Estimated by a model fitted to DFT

film of Al₃Sc (111) on LiTaO₃ (112̄0) by ML-r2SCAN+rVV10 (remark: this method failed a lab check: a work of adhesion's change between two substrates) → work of separation 1.5 J m⁻²
NbIr₃ (110) [Pm3̄m]/W (110) [Im3̄m] by ML-r2SCAN+rVV10 → work of separation 6 J m⁻²
HfC (100) [Fm3̄m]/Pd (111) [Fm3̄m] by ML-r2SCAN+rVV10 → work of separation 3.3 J m⁻²
film of Ir (001) on C-ended WC (0001) by ML-r2SCAN+rVV10 (remark: this method has passed no lab check, and failed one on pairs that react) → work of separation 6.1 J m⁻²
Ru(0001) on WB(110) (α-MoB structure) by ML-r2SCAN+rVV10 (remark: this method has passed no lab check, and failed one on pairs that react) → work of separation 4.7 J m⁻²
Im-3m Ta(100) on P63/mmc Mg(10-11) by ML-r2SCAN+rVV10 → work of separation 2.4 J m⁻²
Y₂C₃ (100) [I4̄3d]/CsPbCl₃ (100) [Pm3̄m] by ML-r2SCAN+rVV10 (remark: this method failed a lab check: work of separation) → work of separation 1.4 J m⁻²
film of Co (0001) on PbO (001) by ML-r2SCAN+rVV10 (remark: this method failed a lab check: a work of adhesion's change between two substrates) → work of separation 1 J m⁻²
Ti₆Ge₅ (010) [Ibam]/AlSb (110) [F4̄3m] by ML-r2SCAN+rVV10 (remark: this method failed a lab check: work of separation) → work of separation 1.5 J m⁻²
Hf₂S (0001) [P6₃/mmc]/TiRu (110) [Pm3̄m] by ML-r2SCAN+rVV10 → work of separation 4.4 J m⁻²
TiN(001) on ZnAl2O4(001) (spinel structure) by ML-r2SCAN+rVV10 (remark: this method failed a lab check: a work of adhesion's change between two substrates) → work of separation 2.4 J m⁻²
RhSi (110) [P2₁3]/TaN (101̄0) [P6̄2m] by ML-r2SCAN+rVV10 → work of separation 3.3 J m⁻²
K (110) [Im3̄m]/V₈N (100) [P4₂/mnm] by ML-r2SCAN+rVV10 → work of separation 1 J m⁻²
Pnnm PtGe2(010) on P212121 BaSiO3(001) by ML-r2SCAN+rVV10 (remark: this method failed a lab check: work of separation) → work of separation 0.9 J m⁻²
Nb₅Se₄ (110) [I4/m]/Pt₂Ge (101̄0) [P6̄2m] by ML-r2SCAN+rVV10 → work of separation 1.8 J m⁻²
Ba(110) on MgWO4(010) (wolframite structure) by ML-r2SCAN+rVV10 (remark: this method failed a lab check: a work of adhesion's change between two substrates) → work of separation 1.1 J m⁻²